According to ML-r²SCAN+rVV10 with HSE06 band edges, Fm-3m Ar(100) on P4/nmm SnO(001) has a valence band offset of Ar with respect to SnO of -6.57 eV.
According to ML-r²SCAN+rVV10, amorphous Zn68Mg17Sn15 oxide (remark: a learned potential made the glass) has a formation energy of -1.80 eV atom⁻¹.